amorphous Si58B19Ca14Y9 oxide was studied in ML-r2SCAN with HSE06's shift (remark: a learned potential made the glass; this method failed a lab check), where its estimated optical band gap (Tauc) equals 6.80 eV.
Within ML-r2SCAN, a (01-11) slab of Pd2B3 [P-3m1, No. 164] is found to have an electron work function of 4.99 eV.
Within ML-r2SCAN+rVV10, the Hf(0001)/PtSi(011) (MnP type) interface (remark: this method failed a lab check) is found to have an interfacial cleavage energy of 3.83 J m⁻².
RbTiSeS2 [P-1, No. 2] was studied in ML-r2SCAN, where its estimated band-gap energy equals 0.97 eV.
Within ML-r2SCAN with HSE06 band edges, ZrNi2Si2 on GaP(110) (remark: this method failed a lab check) is found to have an electron Schottky barrier of 1.18 eV.
Y5Lu15Ga12 [Pbcm, No. 57] was studied in ML-r2SCAN, where its bulk modulus B_0 equals 67 GPa.
Within ML-r2SCAN with hybrid band edges, a-Si0.9Hf0.1O2 on top of ML WS2 (remark: a learned potential made the glass; this method failed a lab check) is found to have a conduction-edge offset (Si0.9Hf0.1O2 minus WS2) of 2.75 eV.
Within ML-r2SCAN with hybrid band edges, a-Nb0.9Zr0.1O2.45 on top of GaN (remark: a learned potential made the glass; this method failed a lab check) is found to have a conduction-edge offset (Nb0.9Zr0.1O2.45 minus GaN) of 0.80 eV.
Within ML-r2SCAN+rVV10, ordered MgSe0.8S0.2 [P3m1, No. 156] (at 300 K) is found to have a lattice contribution to thermal conductivity in the isotopically pure limit of 15.0 W/(m K).
orthorhombic YF3(101)/cubic Ge(110) was studied in ML-r2SCAN+rVV10 (remark: this method failed a lab check), where its work of separation (WoS) equals 0.49 J m⁻².
Within ML-r2SCAN, ThBAsO3N2 [P21/c] is found to have a bulk modulus B_0 of 143 GPa.
cubic NaBr(100) contacted by cubic YSb(100) was studied in ML-r2SCAN+rVV10 with HSE06 band edges (remark: this method failed a lab check), where its electron Schottky barrier equals 1.66 eV.
AlAsP (P fraction 0.5625)/InSb on In0.9375Ga0.0625P(001) was studied in ML-HSE06+SOC (remark: this method failed a lab check), where its valence-band offset (AlAs0.4375P0.5625 minus InSb) equals -1.66 eV.
MnCoP8 [P-1] was studied in ML-r2SCAN, where its shear modulus of elasticity equals 122 GPa.
Within ML-r2SCAN, crystalline Nb3ZrC4 deposited on a-ZrO2 (remark: a learned potential made the glass) is found to have a work per unit area to separate the interface without relaxation of 1.84 J m⁻².
Within ML-r2SCAN with HSE06 band edges, a vacancy on the rubidium sublattice (V_Rb) in RbSO3F [Pnma, No. 62] (in the growth that favours it most) (remark: further charges may be stable) is found to have a formation energy ΔE_f with the Fermi level at the center of the bandgap of -0.50 eV.
A pair of Co_Ga and Ga_Co antisite defects in Co3GaC [Pm-3m, No. 221] (charge: 0) was studied in ML-r2SCAN, where its formation energy of a close antisite pair equals 2.73 eV.
Within ML-r2SCAN with HSE06 band edges, a calcium atom occupying a mercury lattice site (Ca_Hg) in Hg2P2O7·2H2O [P-1, No. 2] (remark: further charges may be stable) is found to have a (+1/0) defect level above the top of the valence band of 0.67 eV.
Within ML-r2SCAN+rVV10 on a learned potential's paths, Li migration by the interstitial mechanism in LiVP2Se6 [P1] (charge: 1, path: the easiest) is found to have a migration barrier E_m of 0.47 eV.
Within ML-HSE06, Na4Ge3TeAs2Se8 [C2/m, No. 12] is found to have an estimated band-gap energy of 1.27 eV.
Within ML-r2SCAN, a (11-20) slab of Ta3Nb3Al2Ga2Co2 [R-3m, No. 166] is found to have an electron work function of 4.34 eV.
HfGa3 on In2AsP(001) was studied in ML-r2SCAN, where its interface energy per unit area equals 0.68 J m⁻².
Within ML-r2SCAN, Pt12Ag3Au [P4/mmm, No. 123] is found to have an estimated band-gap energy of 0.00 eV.
Within ML-r2SCAN, LaNi2SnBi [P4/nmm] is found to have a shear modulus of elasticity of 39.5 GPa.
β-Al0.25In0.25Ga1.5O3/β-(Al0.25Ga0.75)2O3 on β-AlIn0.25Ga0.75O3(−201) was studied in an ML model of a dielectric-dependent hybrid+SOC (remark: this method failed a lab check), where its valence-band offset (β-Al0.25In0.25Ga1.5O3 minus β-Al0.5Ga1.5O3) equals 0.16 eV.
Within ML-r2SCAN, melt-quenched amorphous zirconium-silicon-phosphorus (61 at.% Zr, 22 at.% Si and 17 at.% P) (remark: a learned potential made the glass) is found to have a density of 5.76 g/cm3.
Within ML-r2SCAN, a (0001) slab of CsFe15Ni3Ge9 [P-3m1, No. 164] is found to have a surface energy γ of 0.27 J m⁻².
the PdGa/ZnO(0001) metal-semiconductor junction was studied in ML-r2SCAN with HSE06 band edges (remark: this method failed a lab check), where its electron Schottky barrier equals 0.14 eV.
RbCeHgSe3 [Cmcm] was studied in ML-r2SCAN+rVV10, where its conduction-band effective mass equals 0.38 m₀.
Ge13H9NO5 [P-1, No. 2] was studied in ML-HSE06, where its estimated band-gap energy equals 1.95 eV.
Within ML-r2SCAN+rVV10, bilayer CrP2S7 (remark: this method failed a lab check) is found to have a reversible work of separation per unit interface area of 0.222 J m⁻².
a-Si0.8Y0.2O1.9 on top of ML WSe2 was studied in ML-r2SCAN with hybrid band edges (remark: a learned potential made the glass; this method failed a lab check), where its conduction-edge offset (Si0.8Y0.2O1.9 minus WSe2) equals 2.04 eV.